Specification: ML-estimated bandgap of LaDyO$_3$ (lanthanum dysprosium oxide), 5.89 electron-volts